formula, symmetry, functional, remark, result
TiV₅Al₂ intermetallic, "P4̄m2, No. 115", ML-r2SCAN, -, interband ε2 (5 eV) 7.7
magnesium chromium tin sulfide Mg₃Cr₈SnS₁₆, "R3m, No. 160", ML-r2SCAN, "probably metallic, and in good metals electrons carry most of the heat", minimum lattice thermal conductivity 0.9 W/(m K)
FrPaOBr₄, "C2/m, No. 12", ML-r2SCAN+rVV10, -, volume 34 Å³/atom
Hg₂Zn₂TeSe₃, "C2, No. 5", ML-r2SCAN+rVV10 and r2SCAN, -, elastic constant (C13) 40 GPa